# Machine-learning estimates for known or invented materials

With ML-r2SCAN+rVV10, we obtain for non-crystalline Si0.66H0.34 (2.724 g/cm3) (remark: a learned potential made the glass) a Young's modulus of 141 GPa.
Calculations on 1L-arsenene contacted by HfSiS with ML-r2SCAN+rVV10 with HSE06 band edges (remark: this method failed a lab check) yield an n-type Schottky barrier height of 1.19 eV.
With an ML model of a learned potential, we obtain for non-crystalline Si0.61Al0.32Ti0.07O1.84 a mass per unit volume of 2.37 g/cc.
With ML-DFT-r2SCAN, we obtain for a dilute Bi solute in Cr in Im-3m a heat of solution with respect to the pure elemental solute of 2.97 eV.
Calculations on Sn2Ni20NpMgB8 in No. 225 with ML-DFT-r2SCAN yield a Drude plasma energy ħΩ_p of 2.21 eV.
Calculations on BaPoO6S in No. 4 with ML-DFT-r2SCAN yield a predicted band-gap energy of 3.63 eV.
Calculations on α-cristobalite-type SiO2(101) covered by Al(001) with ML-r2SCAN+rVV10 (remark: this method failed a lab check) yield a W_sep of 0.19 J m⁻².
Calculations on K4S3 in No. 14 with ML-r2SCAN+rVV10 yield a shear elastic modulus of 10.1 GPa.
With an ML model of a learned potential, we obtain for non-crystalline As30S28Sb14Se28 a mass per unit volume of 4.04 g/cc.
Calculations on a β-Ga2O3/β-AlGaO3 heterostructure on β-Al1.25Ga0.75O3(−201) with an ML model of a dielectric-dependent hybrid+SOC (remark: this method failed a lab check) yield a CBO (β-AlGaO3 − β-Ga2O3) of 0.92 eV.
With ML-r2SCAN+rVV10, we obtain for amorphous Ni50Mg21B21Lu8 oxynitride with 47% N (remark: a learned potential made the glass) a Young's modulus of 102 GPa.
Calculations on Bi2WO6 (bismuth tungstate) in No. 41 with ML-r2SCAN+U (remark: without LO-TO splitting) yield a highest phonon wavenumber at q = 0 (without LO–TO splitting) of 959 cm^-1.
With ML-r2SCAN+rVV10, we obtain for BaO(110) covered by TiN(001) (remark: this method failed a lab check) a W_sep of 1.14 J m⁻².
With ML-DFT-r2SCAN, we obtain for CdZr/amorphous ZrO2 (remark: a learned potential made the glass) an unrelaxed work of separation of 2.16 J m⁻².
Calculations on HfIn2 in Cmmm with ML-DFT-PBEsol yield a shear elastic modulus of 50 GPa.
Calculations on the interchange of one Er atom and one In atom in InZnEr in No. 194 (charge: 0) with ML-DFT-r2SCAN yield an energy required to interchange two atoms on nearby lattice sites of 2.39 eV.
Calculations on ScPO4(100) covered by K(110) with ML-r2SCAN+rVV10 (remark: this method failed a lab check) yield a W_sep of 0.52 J m⁻².
With ML-r2SCAN with HSE06 band edges, we obtain for a chromium-for-antimony substitution in Ga26TlSbAs26 in No. 216 (remark: further charges may be stable) a (0/1−) charge transition level above the VBM of 0.35 eV.
With ML-DFT-r2SCAN, we obtain for TiTa2Si in No. 223 (remark: without LO-TO splitting) a highest phonon wavenumber at q = 0 (without LO–TO splitting) of 316 cm^-1.
With ML-r2SCAN+rVV10 with HSE06 band edges, we obtain for InS(010) on top of MgTe(10-10) a VBO (InS − MgTe) of -0.18 eV.
With ML-DFT-r2SCAN, we obtain for Ni5Ga3 on Si(111) an interfacial energy γ of 0.13 J m⁻².
Calculations on amorphous Ta69Si17Sc14 oxide with ML-r2SCAN+rVV10 (remark: a learned potential made the glass) yield a Young's modulus of 89 GPa.
Calculations on the (010) face of RuTcB4 in No. 59 with an ML model of the study of adsorption in HSE06 (starting from r2SCAN's structures) yield a H2O adsorption energy (HSE06) of -0.75 eV.
Calculations on the (101) face of BaSi2 (barium disilicide) in No. 11 with ML-DFT-r2SCAN yield an E_vac − E_VBM of 2.87 eV.